In0.3125Al0.6875As0.375P0.625/GeSn (Sn content 6.25%) heterojunction, pseudomorphic on GaAs(110) by ML-HSE06+SOC → predicted band gap E_g of In0.3125Al0.6875As0.375P0.625 2.01 eV